# Estimates from a network trained on simulations for possibly hypothetical materials (not simulated directly)

crystal  space group  functional  optical permittivity ε_opt
ZnPtF6  R-3, #148  ML-PBEsol+U  3.07